# Estimates from a network trained on simulations for real and hypothetical materials (not first-principles results)

[ML-HSE06] orthorhombic Mn3Cd3Ga2S9 [Ccc2]: estimated band gap = 2.7 eV
[ML-HSE06] orthorhombic LaMg2TaN4 [Pmn2_1], N vacancy (remark: further charges may be stable): transition level above valence band (+1/0) = 2.9 eV
[ML-r2SCAN with HSE06 band edges] ZrAg on c-BN(110) (remark: this method failed a lab check): electron barrier = 3.0 eV
[ML-r2SCAN+U] rhombohedral BaCo(CrO4)2 [R-3]: bulk modulus = 53 GPa
[ML-r2SCAN] Ca2HgZnSe4 [I-42m]: shear modulus = 8 GPa
[ML-r2SCAN] monoclinic Cr2Si2O7 [C2/m]: mean electron mass = 2.5 m_e
[ML-HSE06 with spin–orbit coupling] Cd0.25Mg0.75S0.375Se0.3125Te0.3125/GaSb heterostructure, coherently strained to (110)-oriented InAs (remark: this method failed a lab check): electron barrier from the first layer into the second = 0.1 eV
[ML-r2SCAN] monoclinic U2MoS3O6 [C2/m]: mean lattice thermal conductivity with one isotope of each element at 300 K by the Boltzmann equation in r2SCAN = 5 W/(m K)